Surrogate-model predictions

We ran surrogate r²SCAN+rVV10 on a TiH2(101)/Pd3B(001) junction and found that its interfacial work of separation is 2.5 J/m2.
We ran surrogate r²SCAN+rVV10 on R-3c Ni3C(10-14) on Pn-3m Ag2O(100) (remark: this method failed a lab check: work of separation) and found that its interfacial work of separation is 3.4 J/m2.